Output of a DFT surrogate (not calculations).

Q: What does ML-RPBE give for the (0001) facet of MoCo6Al (space group P-6m2)?
A: The RPBE adsorption energy of H is -0.7 eV.

Task: estimate the ML-RPBE result for the (112) facet of CrNi6Sb (space group P4/mmm).
Answer: RPBE adsorption energy of N -0.4 eV

Q: What does an ML model of the study of adsorption in HSE06+D4 (starting from r2SCAN's structures) give for the (10-11) facet of HfTi2 (space group P6/mmm)?
A: The E_ads(H) from HSE06+D4 is -1.4 eV.

Task: estimate the ML-RPBE result for the (103) facet of Ni4Zr3Si (space group P4/mmm).
Answer: RPBE adsorption energy of H -0.8 eV

Q: What does an ML model of the study of adsorption in HSE06+D4 (starting from r2SCAN's structures) give for the (010) facet of Pr2Pt3 (space group Cmce)?
A: The E_ads(O) from HSE06+D4 is -1.1 eV.

Task: estimate the ML-RPBE result for the (111) facet of CaLaNiCuGe2N2 (space group Pmm2).
Answer: RPBE adsorption energy of N 0.7 eV

Task: estimate the ML model of the study of adsorption in HSE06+D4 (starting from r2SCAN+rVV10's structures) result for the (10-12) facet of Sc2Ni3Si (space group P6_3/mmc).
Answer: E_ads of CO (HSE06+D4) -2.5 eV

Q: What does an ML model of the study of adsorption in HSE06 (starting from r2SCAN's structures) give for the (110) facet of LaY4Sc2 (space group P1)?
A: The ΔE_ads(CO) at the HSE06 level is -3.3 eV.

Q: What does an ML model of the study of adsorption in HSE06 (starting from r2SCAN's structures) give for the (101) facet of CaRuSb (space group P4/nmm)?
A: The O adsorption energy (HSE06) is -0.9 eV.

Q: What does ML-RPBE give for the (101) surface of Y6Au2Se3S (space group C2/m)?
A: The RPBE adsorption energy of N is -0.9 eV.

Task: estimate the ML-RPBE result for the (110) facet of RhBe3 (space group Pm-3m).
Answer: RPBE adsorption energy of N -1.0 eV

Q: What does an ML model of the study of adsorption in HSE06 (starting from r2SCAN's structures) give for the (115) facet of Pd15AlSn4 (space group P4/mmm)?
A: The ΔE_ads(OH) at the HSE06 level is -0.2 eV.

Q: What does an ML model of the study of adsorption in HSE06 (starting from r2SCAN+rVV10's structures) give for the (001) surface of K2CaNpTe4 (space group P2/m)?
A: The S adsorption energy (HSE06) is 0.1 eV.

Task: estimate the ML-r²SCAN result for the (310) facet of Hf3Ge2 (space group P4/mbm).
Answer: ΔE_ads(CH3) at the r²SCAN level -0.6 eV

Q: What does ML-RPBE give for the (10-11) surface of Ir3Te2Se6 (space group R-3)?
A: The RPBE adsorption energy of O is 1.3 eV.

Q: What does ML-RPBE give for the (100) facet of titanium orthosilicate (TiSiO4) (space group Cmmm)?
A: The RPBE adsorption energy of H is -0.1 eV.

Q: What does ML-RPBE give for the (0001) facet of ZnNi4Cu (space group P-6m2)?
A: The RPBE adsorption energy of H is -0.5 eV.

Q: What does ML-RPBE give for the (100) surface of CrNiRu (space group P21/m)?
A: The RPBE adsorption energy of N is -0.9 eV.

Q: What does ML-RPBE give for the (105) facet of CePdGe2 (space group Immm)?
A: The RPBE adsorption energy of N is -0.6 eV.

Task: estimate the ML model of the study of adsorption in HSE06 (starting from r2SCAN's structures) result for the (102) facet of NiNbIr2 (space group P4/mmm).
Answer: ΔE_ads(CO) at the HSE06 level -2.3 eV

Task: estimate the ML-r²SCAN result for the (100) surface of AgIn2AsS2 (space group I-4m2).
Answer: ΔE_ads(H2O) at the r²SCAN level -0.7 eV

Task: estimate the ML-r²SCAN result for the (121) facet of Ni5Hf6 (space group Immm).
Answer: r²SCAN ΔE_ads(H) -1.0 eV

Task: estimate the ML-RPBE result for the (131) facet of La6C2O3N (space group C2/m).
Answer: RPBE adsorption energy of N -0.9 eV

Task: estimate the ML model of the study of adsorption in HSE06 (starting from r2SCAN's structures) result for the (001) facet of LiCa6Nb3TlGa3O20 (space group P2_1/c).
Answer: ΔE_ads(H2O) at the HSE06 level -0.9 eV